amorphous Ca52Si38Al10 oxide / ML-r2SCAN+rVV10 (remark: a learned potential made the glass) / density: 2.85 g/cm^3
Y-doped Al at 500 K / ML-DFT (r2SCAN) / GB segregation free energy: -0.94 eV